# Neural-network predictions for possibly hypothetical materials (not first-principles results)

crystal & space group & method & formation energy [eV/atom] \\
\hline
C15H17N3O2 & P21 & ML-HSEsol & -0.13 \\